Surrogate-model predictions

CaF2 (111) [Fm-3m]/La2O3 (01-11) [P-3m1] / surrogate r2SCAN+rVV10 / interface separation energy 1.07 J/m^2
Sb(0001) on Mo-ended Mo3Si(110) (A15 structure) / surrogate r2SCAN+rVV10 (remark: this method has passed no lab check, and failed one on pairs that react) / work of interfacial separation per unit area 3.15 J/m^2
film of Pt3Sn (111) on LiTaO3 (10−10) (lithium niobate type) / surrogate r2SCAN+rVV10 (remark: this method failed a lab check: a work of adhesion's change between two substrates) / work of interfacial separation per unit area 1 J/m^2
Si2CN4 (100) [Aea2]/AgInO2 (01-12) [R-3m] / surrogate r2SCAN+rVV10 / interface separation energy 1.36 J/m^2
I-4 Ti3Ge(101) on R-3m RbLuO2(0001) / surrogate r2SCAN+rVV10 (remark: this method failed a lab check: work of separation) / interface separation energy 0.43 J/m^2
LiNbO3 (11-20) [R3c]/ZnS (110) [F-43m] / surrogate r2SCAN+rVV10 / interface separation energy 0.81 J/m^2
P63/mmc Hf2S(0001) on P4/mmm CoPt(101) / surrogate r2SCAN+rVV10 / interface separation energy 4.62 J/m^2
InTe (110) [Fm-3m]/Ti5Te4 (110) [I4/m] / surrogate r2SCAN+rVV10 / interface separation energy 0.59 J/m^2